Properties predicted by machine learning (not first-principles results).

## PbTb5Te4 (I4/m)
ML-r2SCAN+rVV10 results
interband ε_2 at 1 eV: 2.88

## Y4Hf11In20 (C2/m)
ML-r²SCAN results
interband ε_2 at 1 eV: 37.0

## Ta3NaN (Cmcm)
ML-r²SCAN results
interband ε_2 at 1 eV: 28.4

## Y3Au2B4 (C2/m)
ML-r²SCAN results
interband ε_2 at 1 eV: 25.8

## Ag2Ru2Cu (Immm)
ML-r²SCAN results
interband ε_2 at 1 eV: 48.2

## Al11Zn3Ga4Sb3 (P2/m)
ML-r²SCAN results
interband ε_2 at 1 eV: 80

## Ca4Mn6Zn9InGa (Cmcm)
ML-r²SCAN results
interband ε_2 at 1 eV: 39.6

## NbNiRhPt (I-4m2)
ML-r²SCAN results
interband ε_2 at 1 eV: 36.6

## SrLaRh4 (F-43m)
ML-r²SCAN results
interband ε_2 at 1 eV: 55.0

## Ti3PdN (Imma)
ML-r²SCAN results
interband ε_2 at 1 eV: 33.7

## Sr2AgGe2 (P4/mmm)
ML-r²SCAN results
interband ε_2 at 1 eV: 13.8

## LaGaBi2 (P6/mmm)
ML-r²SCAN results
interband ε_2 at 1 eV: 35.0

## Ca6Cu23 (Fm-3m)
ML-r²SCAN results
interband ε_2 at 1 eV: 32.6

## Ba2Al9V3Mo6Pt4 (P4/mmm)
ML-r²SCAN results
interband ε_2 at 1 eV: 31.2

## Yb2Hg (P63/mmc)
ML-r²SCAN results
interband ε_2 at 1 eV: 34.4

## ordered Ba0.75Ca0.25Mg2 (R3m)
ML-r²SCAN results
interband ε_2 at 1 eV: 37.7

## Y8MgIn4Au2N (Ima2)
ML-r²SCAN results
interband ε_2 at 1 eV: 31.9

## Ba2SrAg3O6 (P4/mmm)
ML-r²SCAN results
interband ε_2 at 1 eV: 2.16

## LaNi10Ga2 (Fd-3m)
ML-r²SCAN results
interband ε_2 at 1 eV: 51.4

## ScNPtCu (I-4m2)
ML-r²SCAN results
interband ε_2 at 1 eV: 15.4

## Si2GaGe4 (R-3m)
ML-r²SCAN results
interband ε_2 at 1 eV: 6.9

## Mg2ZrGe (Cmcm)
ML-r²SCAN results
interband ε_2 at 1 eV: 25.0

## NiGaSi (F-43m)
ML-r²SCAN results
interband ε_2 at 1 eV: 5.37

## Ti7Nb14Bi3Pd27Rh (P-31m)
ML-r²SCAN results
interband ε_2 at 1 eV: 49.6